the GaN(11-20) (P6_3mc)/GaP(110) (F-43m) heterointerface, coincidence cell 2 was studied in ML-r2SCAN+rVV10 with HSE06 band edges, where its valence band step from GaP to GaN equals -1.24 eV.
Within ML-r2SCAN on a learned potential's paths, calcium vacancy migration in tetragonal Cd5PdCa12 (space group No. 136) (path: the easiest) is found to have an E_m of 0.42 eV.
Within ML-r2SCAN, triclinic LiBSe2O8 (space group No. 2) is found to have a m_e* of 0.78 m0.
Within ML-r2SCAN, a largely disordered Zr3Cr electrode on Al2O3, interfacial oxygen 7 nm⁻² (remark: a learned potential made the glass; this method failed a lab check) is found to have an effective work function (EWF) of 3.44 eV.